Estimated by a model fitted to DFT

Formula & Space group & System & Method & Binding energy (positive if they attract) (C_O(-2) + W_Hf(-4) → C_O–W_Hf(-6)) [eV] \\
\hline
polar orthorhombic HfO$_{2}$ & Pca2$_{1}$ & nearest-neighbor W$_{Hf}$–C$_{O}$ pair & ML-hybrid DFT (HSE06) & -0.6 \\